Estimates for ideal, clean interfaces

ML-estimated r2SCAN+rVV10 run on Fm-3m VN(100) on P-3m1 Nd2O2S(0001) (remark: this method failed a lab check: work of separation) finished: work of separation = 1.01 J/m²
ML-estimated r2SCAN+rVV10 run on R-3m LaSb5O12(10-14) on Cmc21 BaMgF4(010) finished: work of separation = 0.41 J/m²
ML-estimated r2SCAN+rVV10 run on P4/nmm InBi(102) on Fddd RuGa2(111) (remark: this method failed a lab check: work of separation) finished: work of separation = 1.3 J/m²
ML-estimated r2SCAN+rVV10 run on RuAl(110) on Ti-ended PbTiO3(100) (tetragonal perovskite structure) (remark: this method failed a lab check: a work of adhesion's change between two substrates) finished: work of separation = 1.88 J/m²
ML-estimated r2SCAN+rVV10 run on Rh2P(111) [Fm-3m]/Ni3B(010) [Pnma] stack finished: work of separation = 3.77 J/m²
ML-estimated r2SCAN+rVV10 run on SiB3(100) [Imma]/CdSe(100) [F-43m] stack finished: work of separation = 2.15 J/m²
ML-estimated r2SCAN+rVV10 run on Ti5Al2C3(0001) [R-3m]/CoSn2(100) [I4/mcm] stack finished: work of separation = 2.98 J/m²
ML-estimated r2SCAN+rVV10 run on Fm-3m HoS(100) on Cmcm YSi(010) finished: work of separation = 1.19 J/m²
ML-estimated r2SCAN+rVV10 run on Cu(001) on VC(110) (rock salt structure) (remark: this method has passed no lab check, and failed one on pairs that react) finished: work of separation = 3.77 J/m²
ML-estimated r2SCAN+rVV10 run on I4/mcm Ni2B(110) on Fm-3m LaSe(100) finished: work of separation = 2.34 J/m²
ML-estimated r2SCAN+rVV10 run on Fe3Si(111) [Fm-3m]/CsPbF3(100) [Pm-3m] stack (remark: this method failed a lab check: work of separation) finished: work of separation = 1.56 J/m²
ML-estimated r2SCAN+rVV10 run on Ni(001) bonded to ReB2(10−10) (rhenium diboride type) (remark: this method has passed no lab check, and failed one on pairs that react) finished: work of separation = 5.19 J/m²
ML-estimated r2SCAN+rVV10 run on Nb4N5(100) [I4/m]/Ni5Ge3(100) [C2] stack finished: work of separation = 2.58 J/m²
ML-estimated r2SCAN+rVV10 run on LaAsTe(001) [Pnma]/As2S3(010) [P21/c] stack finished: work of separation = 0.46 J/m²
ML-estimated r2SCAN+rVV10 run on HgIn(11-20) [R-3m]/Pd(111) [Fm-3m] stack finished: work of separation = 2.85 J/m²
ML-estimated r2SCAN+rVV10 run on MgTa2O6(101) [P42/mnm]/BaAu2O4(110) [I41/a] stack finished: work of separation = 0.92 J/m²